# Estimates from a network trained on simulations

1. CrAs2 [P21]: ML-r²SCAN valence band DOS mass 2.1 m_e
2. CaMgSbF [P4/nmm]: ML-r²SCAN valence band DOS mass 2.8 m_e